Estimates, from a fitted model

# ML-estimated forbidden gap [eV]; ML-estimated incompressibility [GPa]; ML-estimated highest phonon frequency ω_max [cm⁻¹]; ML-estimated average atomic volume [Å³ per atom]
Co6Te2.76Se0.24Cl2O12 2.88, 63, 770, 14.3
Ga1.83Fe0.17O3 3.88, 198, 770, 10.6
Li3GaI0.3N1.7 3.24, 72, 700, 11.5
hexagonal SrLiP (P63/mmc) 2.10, 45.9, 390, 22
CdS0.15Se0.85 1.75, 54, 270, 27
Na2CuO2 1.73, 64, 600, 12.8
Br24IrRb8Sn3 1.99, 12.0, 220, 34
Sr2CuCl1.8Br0.2O2 2.03, 61, 540, 17.8
cubic Fe2O2.7Te0.3 (Ia-3) 1.46, 140, 660, 11.2
Ca3SiBi2Se8 1.19, 40.5, 410, 26
Lu0.73Yb0.27VO4 3.63, 147, 940, 12.9
BSeCN 3.32, 17.5, 2400, 17.5
orthorhombic RbCa0.9Hg0.1I3 (Pnma) 4.09, 13.7, 190, 43
Ag3PSe4 1.60, 40.3, 410, 24
Mo0.99Re0.01Se2 1.42, 45.7, 350, 20
Ni2Ge0.7Si0.3O4 3.97, 202, 840, 9.8
Cd0.69Be0.31Te 2.21, 47.9, 440, 30
La2ZnO4 4.18, 116, 610, 15.0
Pd0.15Hf0.85Se2 0.70, 43.0, 240, 24
cubic Bi0.05Pb0.95Te0.5Se0.35S0.15 (Fm-3m) 0.26, 45.6, 73, 31
Hg0.97Zn0.03I2 2.55, 13.3, 180, 40
Mg3Bi6PbSe13 0.55, 46.9, 210, 27
NdIrO3 1.42, 195, 630, 12.2
monoclinic CeAg2P2S7 (P21/c) 2.06, 34.9, 570, 22
Rb4Ce6C5Br3O15 2.89, 49.7, 1300, 18.3
SeGeO3 4.43, 37.8, 820, 14.5
Tl2Cu1.9Ag0.1S4Sn 1.42, 36.5, 340, 23
PrTi2Se9 0.75, 37.5, 330, 24
Ga6W2Se2S11 2.30, 35.4, 440, 22
Ta2Cu3AsS11 1.63, 29.6, 490, 22
Sr2GaRu0.1Nb0.9O6 2.79, 165, 820, 12.2
CsSiPS5 3.44, 16.5, 680, 27